Estimates for ideal, clean interfaces

compound  functional  remark  work of separation [J/m²]
Ni(001)/fluorite-structured BaF₂(111)  ML-r2SCAN+rVV10  this method failed a lab check: a work of adhesion's change between two substrates  0.7
Cmcm HfGe2(021) on P63/mmc Re(0001)  ML-r2SCAN+rVV10  -  3.5
tetragonal YSi₂(101) grown on fcc Cu(111)  ML-r2SCAN+rVV10  -  2.4
trigonal NiTe₂(0001) grown on tetragonal LuVO₄(100)  ML-r2SCAN+rVV10  this method failed a lab check: work of separation  0.4
L10 MnPt(101) grown on cubic YSe(100)  ML-r2SCAN+rVV10  -  1.9
rhombohedral YOF(0001) grown on SiC(110) [F4̄3m]  ML-r2SCAN+rVV10  -  1.1
tetragonal Sn(100) grown on orthorhombic Fe₃Al₂Si₄(001)  ML-r2SCAN+rVV10  -  2.2
monoclinic TaAs₂(101̄) grown on cubic Mo₃Si(100)  ML-r2SCAN+rVV10  -  2.9
tetragonal FePt(100) grown on tetragonal CuInS₂(110)  ML-r2SCAN+rVV10  this method failed a lab check: work of separation  2.2
MAX-phase V₂GaC(101̄0) grown on cubic Th₃P₄(110)  ML-r2SCAN+rVV10  this method failed a lab check: work of separation  1.5
orthorhombic ScGe₂(021) grown on fcc Rh(100)  ML-r2SCAN+rVV10  -  4.4
hexagonal LaZn₅(112̄1) grown on cubic ZrRh₃(111)  ML-r2SCAN+rVV10  -  3.5
tetragonal Nb₅Te₄(110) grown on wurtzite CuI(112̄0)  ML-r2SCAN+rVV10  this method failed a lab check: work of separation  0.3
bcc W(110) grown on cubic LiBr(110)  ML-r2SCAN+rVV10  this method failed a lab check: work of separation  0.6
cubic CaS(100) grown on orthorhombic InOF(101)  ML-r2SCAN+rVV10  -  0.8
hexagonal NbSi₂(101̄0) grown on orthorhombic Ag₂SO₄(011)  ML-r2SCAN+rVV10  this method failed a lab check: work of separation  2.1
Pd(111) on CaMoO4(112) (scheelite structure)  ML-r2SCAN+rVV10  this method failed a lab check: a work of adhesion's change between two substrates  0.8
tetragonal TiGa₃(001) grown on tetragonal Ta₂B(101)  ML-r2SCAN+rVV10  -  4
Pt(111)/N-terminated ε-Fe2N-structured Ta₂N(112̄1)  ML-r2SCAN+rVV10  this method has passed no lab check, and failed one on pairs that react  3.1
cubic Sc₃InN(110) grown on perovskite GdScO₃(100)  ML-r2SCAN+rVV10  this method failed a lab check: work of separation  1.9
rhombohedral SrSn₂As₂(0001) grown on tetragonal Y₂BiO₂(101)  ML-r2SCAN+rVV10  -  0.6
hexagonal TaB₂(0001) grown on monoclinic Pt₆Si₅(001)  ML-r2SCAN+rVV10  -  4.6
cubic Si(110) grown on trigonal MgO₂H₂(0001)  ML-r2SCAN+rVV10  -  0.3
Ni(111)/Ta-terminated ε-Fe2N-structured Ta₂N(101̄1)  ML-r2SCAN+rVV10  this method has passed no lab check, and failed one on pairs that react  4.7